Calculated results with some random noise added

{"formula": "c-silicon", "case": "substitutional gallium neighboring copper in an interstitial position (Ga_Si–Cu_i)", "xc": "approximate DFT-HSE06", "binding energy (positive if they attract) (between neutral defects) [eV]": 1.32}
{"formula": "β-gallium oxide", "sg": "C2/m, no. 12", "case": "substitutional calcium impurity at the gallium site neighboring a substitutional nitrogen impurity at the oxygen site (Ca_Ga–N_O)", "xc": "approximate DFT-HSE06", "binding energy (positive if they attract) (Ca_Ga(-1) + N_O(0) → Ca_Ga–N_O(-1)) [eV]": -0.71}